AlIn2 (Fm-3m, #225); ML-DFT (r2SCAN); reflectivity at 450 nm 88 %
Zr5PdMg3 (P-1, #2); ML-DFT (r2SCAN); reflectivity at 450 nm 55 %
Ta6V6ZnAgRu2 (Pm-3, #200); ML-DFT (r2SCAN); reflectivity at 450 nm 59 %
La5ONb4 (C2, #5); ML-DFT (r2SCAN); reflectivity at 450 nm 58 %
Ca6MgGa4GeRh2 (P4/mmm, #123); ML-DFT (r2SCAN); reflectivity at 450 nm 50 %
Mg5Au4Ge (P4/mmm, #123); ML-DFT (r2SCAN); reflectivity at 450 nm 85 %
Ti6Hf2C (Fm-3m); ML-DFT (r2SCAN); reflectivity at 450 nm 49 %
SmMgSi (I4/mmm, #139); ML-DFT (r2SCAN); reflectivity at 450 nm 46 %
SrIr3Ge3 (I4/mmm); ML-DFT (r2SCAN); reflectivity at 450 nm 42 %
LaNi2Cd (R-3m, #166); ML-DFT (r2SCAN); reflectivity at 450 nm 54 %
Sc2AuSn (P2_1/m, #11); ML-DFT (r2SCAN); reflectivity at 450 nm 42 %
AgMn2O4 (I4_1/amd, #141); ML-r²SCAN+U; reflectivity at 450 nm 20 %
Y2Ir4Ga3Ge (P-4m2, #115); ML-DFT (r2SCAN); reflectivity at 450 nm 52 %
Sc2PtGe2 (P4/mbm, #127); ML-DFT (r2SCAN); reflectivity at 450 nm 48 %
Zr12Sc12Te8IrAu3 (P-62m, #189); ML-DFT (r2SCAN); reflectivity at 450 nm 44 %
PmAsSe (P4/nmm, #129); ML-DFT (r2SCAN); reflectivity at 450 nm 25 %
Mg4Cu3Pd3Au3 (I4_1/amd, #141); ML-DFT (r2SCAN); reflectivity at 450 nm 54 %
YGdSi3 (Cmcm, #63); ML-DFT (r2SCAN); reflectivity at 450 nm 47 %
Fe2Co2Ni (I4/mmm); ML-DFT (r2SCAN); reflectivity at 450 nm 56 %
NbMg (Pnma, #62); ML-DFT (r2SCAN); reflectivity at 450 nm 56 %
CeAsTe (I4/mmm, #139); ML-DFT (r2SCAN); reflectivity at 450 nm 36 %
Ti4CuAl (Cmmm, #65); ML-DFT (r2SCAN); reflectivity at 450 nm 54 %
HfCu2 (I4_1/amd, #141); ML-DFT (r2SCAN); reflectivity at 450 nm 50 %
Sr5RhTe4 (I4/mmm); ML-r²SCAN+rVV10; reflectivity at 450 nm 25 %